Predictions of a model fitted to DFT:

We ran ML-DFT (r2SCAN) on Ga₂O₄Sr (space group P3m1) and found that its highest polar longitudinal frequency is 802 cm-1.
When KO₃Se₃ (space group Fddd) is calculated with ML-DFT (r2SCAN), the highest polar longitudinal frequency is 753 cm-1.
We ran ML-DFT (r2SCAN) on GeLa₂O₈Te (space group I-4) and found that its highest polar longitudinal frequency is 796 cm-1.
We ran ML-r²SCAN and r²SCAN+rVV10 on AsBiCa₃ (space group Pmmn) and found that its highest polar longitudinal frequency is 250 cm-1.